Estimates for ideal, clean interfaces

1. hexagonal Zr (10-11)/rhombohedral NaScO<sub>2</sub> (10-14): ML-predicted r2SCAN+rVV10 (remark: this method failed a lab check: work of separation) work of separation 1.23 J/m²
2. Pm-3m TmTl(100) on I4/mcm W2B(001): ML-predicted r2SCAN+rVV10 work of separation 3.63 J/m²
3. monoclinic TaSe<sub>3</sub> (10-1)/cubic ZrRu (100): ML-predicted r2SCAN+rVV10 work of separation 2.67 J/m²
4. bcc Ta (110)/tetragonal Hf<sub>3</sub>Te<sub>2</sub> (001): ML-predicted r2SCAN+rVV10 work of separation 1.76 J/m²
5. tetragonal CoPt (101)/cubic TiN (100): ML-predicted r2SCAN+rVV10 work of separation 2.28 J/m²
6. MAX-phase V<sub>2</sub>GaC (10-10)/hexagonal InN (11-20): ML-predicted r2SCAN+rVV10 (remark: this method failed a lab check: work of separation) work of separation 1.66 J/m²
7. pyrite-type RuTe<sub>2</sub> (110)/monoclinic Cu<sub>2</sub>GeS<sub>3</sub> (010): ML-predicted r2SCAN+rVV10 work of separation 0.93 J/m²
8. Cd(0001) on ZnO(11−20) (wurtzite structure): ML-predicted r2SCAN+rVV10 (remark: this method failed a lab check: a work of adhesion's change between two substrates) work of separation 0.85 J/m²
9. hexagonal LaCu<sub>2</sub> (10-11)/hexagonal Ti (10-11): ML-predicted r2SCAN+rVV10 work of separation 2.88 J/m²
10. pyrochlore Bi<sub>2</sub>Ir<sub>2</sub>O<sub>7</sub> (111)/hexagonal Cr<sub>2</sub>AlC (0001): ML-predicted r2SCAN+rVV10 work of separation 4.11 J/m²
11. fcc Cu (110)/hexagonal Na<sub>3</sub>As (10-10): ML-predicted r2SCAN+rVV10 (remark: this method failed a lab check: work of separation) work of separation 1.07 J/m²
12. cubic BaSnO<sub>3</sub> (110)/cubic Sc<sub>4</sub>C<sub>3</sub> (110): ML-predicted r2SCAN+rVV10 work of separation 2.94 J/m²
13. orthorhombic KAuO<sub>2</sub> (010)/tetragonal LaOBr (001): ML-predicted r2SCAN+rVV10 work of separation 0.19 J/m²
14. Ca (111)/Pb-ended PbTiO<sub>3</sub> (100): ML-predicted r2SCAN+rVV10 (remark: this method failed a lab check: a work of adhesion's change between two substrates) work of separation 0.97 J/m²
15. tetragonal SnO<sub>2</sub> (100)/cubic Ca<sub>3</sub>BiN (100): ML-predicted r2SCAN+rVV10 work of separation 1.71 J/m²
16. L12 HfIr<sub>3</sub> (110)/orthorhombic Sb<sub>2</sub>S<sub>3</sub> (101): ML-predicted r2SCAN+rVV10 (remark: this method failed a lab check: work of separation) work of separation 2.76 J/m²
17. P4/mmm CoPt(001) on I4/m Ta4N5(001): ML-predicted r2SCAN+rVV10 work of separation 3.07 J/m²
18. cubic Co<sub>2</sub>MnSi (111)/tetragonal TaAs (103): ML-predicted r2SCAN+rVV10 work of separation 3.36 J/m²
19. hexagonal MgB<sub>2</sub> (10-11)/cubic Pd<sub>13</sub>Te<sub>3</sub> (111): ML-predicted r2SCAN+rVV10 work of separation 3.1 J/m²
20. TaN (11-20) [P-62m]/rock-salt HoS (100): ML-predicted r2SCAN+rVV10 work of separation 1.9 J/m²
21. hexagonal Nb<sub>3</sub>Se<sub>4</sub> (10-10)/trirutile Bi<sub>2</sub>MgO<sub>6</sub> (110): ML-predicted r2SCAN+rVV10 (remark: this method failed a lab check: work of separation) work of separation 3.87 J/m²
22. La (001)/Li<sub>2</sub>O (110): ML-predicted r2SCAN+rVV10 (remark: this method failed a lab check: a work of adhesion's change between two substrates) work of separation 0.9 J/m²
23. trigonal Ta<sub>2</sub>C (01-11)/tetragonal Mo<sub>3</sub>B<sub>2</sub> (100): ML-predicted r2SCAN+rVV10 work of separation 4.38 J/m²
24. cubic Ge (110)/tetragonal AlGaAs<sub>2</sub> (100) [zincblende (110)]: ML-predicted r2SCAN+rVV10 work of separation 2.14 J/m²